Surrogate-model predictions for real and hypothetical materials (not simulated directly)

Q: What does ML-r²SCAN+rVV10 give for hexagonal CsBiO3 in P63/mmc, hexagonal?
A: The ρ is 6.6 g/cm3.

Task: estimate the ML-r2SCAN result for monoclinic Ta10Nb15Ni6Rh4C20 in C2/m, monoclinic.
Answer: lightness (L*) 78